Cs2Cu7Ta3S12 (C2) by ML-r2SCAN → shear modulus 12.6 GPa
In0.25Al0.75As0.3125Sb0.6875/In0.8125Al0.125Ga0.0625As heterojunction on a (110) GaSb substrate by ML-HSE06 + SOC (remark: this method failed a lab check) → electron barrier from the first layer into the second -1.25 eV
Au1 O6 Sr2 Ta1 (Fm-3m) by ML-r2SCAN → hole mass 1.16 m_e
B1 Ga1 Li2 S4 (I-4), neutral vacant S site (VS), S-rich by ML-r2SCAN → formation energy 3.19 eV
LaZn5 (10-10) [P6/mmm]/InP (110) [F-43m] Schottky contact by ML-r2SCAN+rVV10 with HSE06 band edges (remark: this method failed a lab check) → electron barrier 0.30 eV
Au1 V2 Zn1 (P4/mmm) by ML-r2SCAN → estimated band gap 0.00 eV
C14H17NO3S (P21) by ML-r2SCAN and r2SCAN+rVV10 → static dielectric constant 3.67
AlAs0.0625Sb0.9375/AlSb heterojunction on a (110) InP substrate by ML-HSE06 + SOC (remark: this method failed a lab check) → electron barrier from the first layer into the second -0.02 eV